A fitted model's guesses for known or invented materials (not first-principles results)

With ML-r²SCAN, we obtain for the zirconia–crystalline titanium nitride interface, with 7 O/nm² at the interface (remark: a learned potential made the glass; this method failed a lab check) a gate electrode EWF of 5.04 eV.

Calculations on BiAl(BO3)2 (C2) with ML-r2SCAN+rVV10 yield a hole effective mass of 2.72 m_0.

Calculations on amorphous Fe0.7B0.16Ta0.14 with ML-r²SCAN (remark: a learned potential made the glass; the modulus is about 15% above a fully relaxed glass's) yield a Young's modulus E of 167 GPa.

Calculations on a Ba self-interstitial in orthorhombic Ba2As2O5 (Ima2) with ML-HSE (remark: further charges may be stable) yield a (+/0) level relative to the valence band maximum of 2.49 eV.

Calculations on tetragonal intermetallic Sc5Ru4Ir (P4/mmm) with ML-r²SCAN yield a modulus of rigidity of 65 GPa.

With ML-r2SCAN+U, we obtain for K4U3PuO12 (P21/m) (remark: without LO-TO splitting) a highest phonon wavenumber at q = 0 (without LO–TO splitting) of 761 cm-1.

Calculations on calcium dissolved at low concentration in bcc Mo with ML-r²SCAN yield a solution energy relative to the elemental solute of 2.86 eV.

With an ML model of a learned potential, we obtain for amorphous S52Al48 oxynitride with 22% N a ρ_mass of 3.01 g/cm3.

With ML-r2SCAN+rVV10, we obtain for orthorhombic U3N2 (uranium nitride) (Immm) a modulus of rigidity of 82 GPa.

With ML-r²SCAN, we obtain for cubic AgCaAsS3 (P213) a modulus of rigidity of 9.3 GPa.

Calculations on orthorhombic W3Si5B (Cmcm) with ML-GGA-PBEsol yield a bulk resistivity at room temperature of 28.1 micro-ohm cm.

With ML-HSE, we obtain for rhombohedral Ba3Cr2S6 (barium chromium sulfide) (R-3c) an estimated energy gap of 2.22 eV.

Calculations on amorphous SiO2/HfO2 with a mixed-oxide dipole layer (50% Th, 50% Nb) with ML-r²SCAN (remark: a learned potential made the glass; this method failed a lab check; the HfO2 is largely crystalline) yield a Vt shift of -0.221 V.

With ML-r2SCAN+rVV10, we obtain for the palladium(100)/ML zirconium nitride chloride junction an unrelaxed W_sep of 0.57 J m-2.

Calculations on cobalt(0001) bonded to Sr-terminated strontium zirconate (010) with ML-r2SCAN+rVV10 with HSE06 band edges yield an n-type barrier height of 1.76 eV.

Calculations on a neutral Au vacancy in monoclinic Y4AuTeS2 (P2/m) (under gold-rich conditions) with ML-r²SCAN yield an energy of formation of 1.92 eV.

Calculations on orthorhombic intermetallic BaLaHf4Sn2 (Pmm2) with ML-r²SCAN yield a modulus of rigidity of 31.8 GPa.

Calculations on monoclinic Cu2ZnSnSe2Te2 (C2/m) with ML-HSE yield an estimated energy gap of 0.28 eV.

With ML-r²SCAN, we obtain for the (201) surface plane of monoclinic NiV2O6 (nickel vanadium oxide) (P21/c) an IP of 7.56 eV.

With ML-RPBE, we obtain for the (011) monoclinic Rh4MnGeSb2 surface (Pm) a *NH2 adsorption energy ΔE from RPBE of 0.03 eV.

With ML-r2SCAN+D3, we obtain for amorphous Te0.33Ge0.32Se0.3Si0.05 (remark: a learned potential made the glass) an energy of formation per atom of -0.07 eV atom⁻¹.

Calculations on orthorhombic intermetallic ZrVMo14 (Cmmm) with ML-r²SCAN yield an estimated energy gap of 0.00 eV.

With ML-HSE, we obtain for F on S's site in Cu3Ga4PS6 (R3) (remark: further charges may be stable) a (+/0) level relative to the valence band maximum of 1.38 eV.

Calculations on the zirconia–largely disordered lutetium interface, with 2 O/nm² at the interface with ML-r²SCAN (remark: a learned potential made the glass; this method failed a lab check) yield a gate electrode EWF of 3.48 eV.

Calculations on P4/mmm CoPt(001) on I4/mmm Nd2O2Te(102) with ML-r2SCAN+rVV10 with HSE06 band edges (remark: this method failed a lab check; 4f levels left out) yield an n-type barrier height of 1.08 eV.

With ML-r2SCAN with HSE06's shift, we obtain for amorphous Sb56Ge22S22 (remark: a learned potential made the glass; this method failed a lab check) an estimated Tauc gap of 0.27 eV.

With ML-r2SCAN with HSE06 band edges, we obtain for HfSi2 on ZnO(10-10) (remark: this method failed a lab check) an n-type barrier height of -0.37 eV.

With ML-r²SCAN, we obtain for amorphous Cu71N11Ti12Ni6 (remark: a learned potential made the glass) a ΔE_form of -0.08 eV atom⁻¹.

With ML-HSE06 + SOC, we obtain for the Al0.8125In0.1875As/Ga0.3125In0.6875As heterojunction grown on Cd0.125Mg0.875Se(110) (remark: this method failed a lab check) a hole barrier from In0.1875Al0.8125As into In0.6875Ga0.3125As of -0.36 eV.

Calculations on monoclinic RhV3O9 (rhodium vanadium oxide) (C2/c) with ML-r2SCAN+rVV10 yield a bulk modulus of 48.3 GPa.

With an ML model of a dielectric-dependent hybrid + SOC, we obtain for β-Al0.5In0.5GaO3/β-Al0.5Ga1.5O3 on β-In0.25Ga1.75O3(010) (remark: this method failed a lab check) an electron barrier from β-Al0.5In0.5GaO3 into β-Al0.5Ga1.5O3 of 0.48 eV.

Calculations on the (102) surface of Li3TaS4 (I-42m) with ML-r2SCAN+rVV10 yield a surface formation energy of 0.45 J m-2.